* Lu$_4$Te$_3$PN [Pnma, No. 62], (210) slab, from the bulk band edges: ML-HSE ionization energy 4.86 eV
* Bi$_2$ZnS$_4$ [Pnma, No. 62], (121) slab, from the bulk band edges: ML-HSE ionization energy 6.21 eV
* C$_9$H$_6$Br$_3$N [R3, No. 146], (0001) slab, from the bulk band edges: ML-HSE ionization energy 6.13 eV
* In$_2$ZnGeTeO$_3$ [Cm, No. 8], (010) slab, from the bulk band edges: ML-r²SCAN ionization energy 4.64 eV
* CdSr$_4$O$_5$ [C2, No. 5], (40$\bar{1}$) slab, from the bulk band edges: ML-HSE ionization energy 4.68 eV
* Hf$_2$ZrAl$_2$CrO$_{12}$ [P2/c, No. 13], (001) slab, from the bulk band edges: ML-r2SCAN+U ionization energy 7.62 eV
* Cs$_2$Au$_2$SnS$_4$ [Fddd, No. 70], (011) slab, from the bulk band edges: ML-HSE ionization energy 5.19 eV
* Cr$_3$O$_8$ [Pnnm, No. 58], (121) slab, from the bulk band edges: ML-r²SCAN ionization energy 7.85 eV
* ZnSiO3 [P212121], (102) surface, from the bulk band edges: ML-r²SCAN ionization energy 8.22 eV
* La$_2$GdYGa$_2$O$_9$ [P1, No. 1], (100) slab, from the bulk band edges: ML-HSE ionization energy 6.86 eV
* PdRuCl6 [C2/m], (20-1) surface, from the bulk band edges: ML-r2SCAN+rVV10 ionization energy 6.61 eV
* AgSb$_2$O$_6$ [C2/c, No. 15], (15$\bar{1}$) slab, from the bulk band edges: ML-r²SCAN ionization energy 7.28 eV